Output of a DFT surrogate for materials that may not exist (not simulated directly)

Within ML-HSE06, MgMoF6(51-2) surface (space group #12) (from the bulk band edges) is found to have an IP of 8.1 eV.
Within ML-HSE06, the (10-10) surface of YCuO2 (space group R-3m) (from the bulk band edges) is found to have an IP of 5.6 eV.
Within ML-HSE06, Ba3GeIrO6(01-12) surface (space group #167) (from the bulk band edges) is found to have an IP of 2.6 eV.
The (001) surface of BiPaTe4 (space group P2/m) (from the bulk band edges) was studied in ML-HSE06, where its IP equals 5.6 eV.
Within ML-HSE06, La3Ta2N5Se2(103) surface (space group #139) (from the bulk band edges) is found to have an IP of 4.8 eV.
Within ML-HSE06, BaFe2(P2O7)2(010) surface (space group #2) (from the bulk band edges) is found to have an IP of 9.0 eV.
Within ML-r²SCAN, the (100) surface of LiTi(CO3)(PO4) (space group P21) (from the bulk band edges) is found to have an IP of 8.4 eV.
The (01-11) surface of PoTe (space group P3221) (from the bulk band edges) was studied in ML-r²SCAN+rVV10, where its IP equals 4.8 eV.